TiZr on amorphous Al2O3 with 4.5 O/nm² between them by ML-DFT (r2SCAN) (remark: a learned potential made the glass; this method failed a lab check) → effective work function 3.6 eV
crystalline Ru3Ti on amorphous Al2O3 by ML-DFT (r2SCAN) (remark: a learned potential made the glass; this method failed a lab check) → effective work function 4.5 eV
largely disordered RuTl gate electrode on zirconia by ML-DFT (r2SCAN) (remark: a learned potential made the glass; this method failed a lab check) → effective work function 4.1 eV
largely disordered NiPb gate electrode on alumina, with 7 interfacial O atoms per nm² by ML-DFT (r2SCAN) (remark: a learned potential made the glass; this method failed a lab check) → effective work function 4.9 eV